## Ga3Ir12Sb [P4/mmm]
ML-r2SCAN results
imaginary part of the interband dielectric function at 3 eV: 22

## C2HfMo2 [Immm]
ML-r2SCAN results
imaginary part of the interband dielectric function at 3 eV: 17

## BaFe2Sb2 [I4/mmm]
ML-r2SCAN results
imaginary part of the interband dielectric function at 3 eV: 10

## GeNb8 [Fmmm]
ML-r2SCAN results
imaginary part of the interband dielectric function at 3 eV: 19

## As10Hf21P8Y12 [Imma]
ML-r2SCAN results
imaginary part of the interband dielectric function at 3 eV: 12

## ordered Hf2Si0.75Ge0.25C [Pm]
ML-r2SCAN results
imaginary part of the interband dielectric function at 3 eV: 15

## As4Pd4Sr3 [Pmmm]
ML-r2SCAN results
imaginary part of the interband dielectric function at 3 eV: 8

## Mg2NaZr3 [P-6m2]
ML-r2SCAN+rVV10 results
imaginary part of the interband dielectric function at 3 eV: 12

## CaCu2GaSi [Imm2]
ML-r2SCAN results
imaginary part of the interband dielectric function at 3 eV: 13

## La3Sn2O [Pnma]
ML-r2SCAN results
imaginary part of the interband dielectric function at 3 eV: 10

## Ca2Rh5InNi2 [P4/mbm]
ML-r2SCAN results
imaginary part of the interband dielectric function at 3 eV: 11

## In4MgSr [Immm]
ML-r2SCAN results
imaginary part of the interband dielectric function at 3 eV: 12

## Bi3Pt12Zn [P4/mmm]
ML-r2SCAN results
imaginary part of the interband dielectric function at 3 eV: 21

## AuPt5Zn6 [Cmmm]
ML-r2SCAN results
imaginary part of the interband dielectric function at 3 eV: 10

## AlGaLaMg [F-43m]
ML-r2SCAN results
imaginary part of the interband dielectric function at 3 eV: 13

## Al4CuHf2Pd [Amm2]
ML-r2SCAN results
imaginary part of the interband dielectric function at 3 eV: 14

## Ga3La2Rh4Zn [P-4m2]
ML-r2SCAN results
imaginary part of the interband dielectric function at 3 eV: 13

## Bi2Pt9Sc [P4/mmm]
ML-r2SCAN results
imaginary part of the interband dielectric function at 3 eV: 22

## Li6Sc3Al3Zn2Pt6 [P4/mmm]
ML-r2SCAN results
imaginary part of the interband dielectric function at 3 eV: 8

## Ag2GeTe3 [Imm2]
ML-r2SCAN+rVV10 results
imaginary part of the interband dielectric function at 3 eV: 7.5

## Mg2Sn2Sr [P4/mbm]
ML-r2SCAN results
imaginary part of the interband dielectric function at 3 eV: 16

## InYZn4 [Pmma]
ML-r2SCAN results
imaginary part of the interband dielectric function at 3 eV: 15

## YRe2ZnGe [P4/nmm]
ML-r2SCAN results
imaginary part of the interband dielectric function at 3 eV: 17

## Al2GeTe6 [R-3m]
ML-r2SCAN results
imaginary part of the interband dielectric function at 3 eV: 10

## In2LaPd9 [P4/mmm]
ML-r2SCAN results
imaginary part of the interband dielectric function at 3 eV: 12

## Zn2Cu2GeBiTe6 [I-42m]
ML-r2SCAN+rVV10 results
imaginary part of the interband dielectric function at 3 eV: 9

## Cu7Sb [Fm-3m]
ML-r2SCAN results
imaginary part of the interband dielectric function at 3 eV: 9

## Mn3Nb16MoW4 [C2/m]
ML-r2SCAN results
imaginary part of the interband dielectric function at 3 eV: 20

## NiPdAs4 [P21/c]
ML-r2SCAN results
imaginary part of the interband dielectric function at 3 eV: 24

## Ga2GeMg [Cmcm]
ML-r2SCAN results
imaginary part of the interband dielectric function at 3 eV: 20

## Ba2Ca6GaPt [Fm-3m]
ML-r2SCAN results
imaginary part of the interband dielectric function at 3 eV: 4.7

## AgSr2 [Pnnm]
ML-r2SCAN results
imaginary part of the interband dielectric function at 3 eV: 2.3